Learned estimates of DFT results for known or invented materials.

ML-r2SCAN+rVV10 run on non-crystalline Zr0.97Sr0.03 (3.218 g/cm3) (remark: a learned potential made the glass) finished: Young's modulus = 119 GPa
ML-r2SCAN+rVV10 run on orthorhombic Ta4CdCoSn2O16 [Cmmm], Ta–Sn exchange defect, charge: 0 finished: formation energy of a close antisite pair = 0.0 eV
ML-r2SCAN run on (0001)-oriented trigonal Sc2NbB2 surface [P-3m1] finished: surface energy σ = 1.1 J/m^2
ML-r2SCAN run on Ru2Zr5 [P4/mbm] finished: incompressibility = 130 GPa
ML-r2SCAN with HSE06 band edges run on tetragonal MgBeSn2P4 [I-4], vanadium at the Sn position (remark: further charges may be stable) finished: donor level (0/+) above E_v = 0.2 eV
ML-r2SCAN+rVV10 with HSE06 band edges run on orthorhombic Hg2BeTe3 [Cmc2_1], Hg on the Te site (Hg_Te), at the defect's most favorable μ limit (remark: further charges may be stable) finished: ΔH_f (E_F = E_VBM + E_g/2) = 1.6 eV
ML-r2SCAN run on RuTa on amorphous ZrO2 with 7 O/nm² between them (remark: a learned potential made the glass; this method failed a lab check) finished: effective work function (EWF) = 4.3 eV
ML-r2SCAN+rVV10 run on zirconium hafnium magnesium oxynitride glass (Zr0.59Hf0.26Mg0.15O1.511N0.226) (remark: a learned potential made the glass) finished: dens. = 6.4 g/cm³